Estimates for ideal, clean interfaces

a film of MgTe(10-10) on SrCaGe(100) was studied in ML-predicted r²SCAN+rVV10, where its separation work equals 0.83 J m⁻².
Within ML-predicted r²SCAN+rVV10, R-3c InF3(01-12) on P42/mnm CoF2(100) is found to have a separation work of 0.83 J m⁻².
Within ML-predicted r²SCAN+rVV10, Pmn21 Cu2ZnSiS4(010) on P-3m1 CaZn2As2(0001) is found to have a separation work of 0.55 J m⁻².
a film of In(101) on Zr3Te(110) was studied in ML-predicted r²SCAN+rVV10, where its separation work equals 3.01 J m⁻².
P63/mmc Mg(0001) on P4/mmm MnPd(110) was studied in ML-predicted r²SCAN+rVV10, where its separation work equals 2.55 J m⁻².
P4/mmm CuAu(001) on Pnma SrH2(100) was studied in ML-predicted r²SCAN+rVV10 (remark: this method failed a lab check: work of separation), where its separation work equals 1.68 J m⁻².
Bi(0001)/SrMoO3(110) was studied in ML-predicted r²SCAN+rVV10 (remark: this method has passed no lab check, and failed one on pairs that react), where its ideal work of separation (W_sep) equals 0.63 J m⁻².
a film of NiSb2(101) on InTe(110) was studied in ML-predicted r²SCAN+rVV10, where its separation work equals 0.87 J m⁻².
a film of MgH2(100) on As2Se3(010) was studied in ML-predicted r²SCAN+rVV10, where its separation work equals 0.27 J m⁻².
a film of AgCd2GaS4(010) on Ga2Te5(100) was studied in ML-predicted r²SCAN+rVV10, where its separation work equals 0.38 J m⁻².
a film of NdSb(100) on TiN(100) was studied in ML-predicted r²SCAN+rVV10, where its separation work equals 0.88 J m⁻².
I41/amd Sn(100) on Cmcm InVO4(011) was studied in ML-predicted r²SCAN+rVV10 (remark: this method failed a lab check: work of separation), where its separation work equals 0.77 J m⁻².
Within ML-predicted r²SCAN+rVV10, Fm-3m Fe3Si(110) on I-42m Cu2ZnGeSe4(101) (remark: this method failed a lab check: work of separation) is found to have a separation work of 2.09 J m⁻².
a film of cubic C(111) on TlInTe2(100) was studied in ML-predicted r²SCAN+rVV10, where its separation work equals 0.67 J m⁻².
a film of Bi2Se3(0001) on MgI2(0001) was studied in ML-predicted r²SCAN+rVV10, where its separation work equals 0.23 J m⁻².
a film of SnSb2Te4(0001) on monoclinic HfZrO4(001) [ferroelectric hafnia (100)] was studied in ML-predicted r²SCAN+rVV10, where its separation work equals 0.33 J m⁻².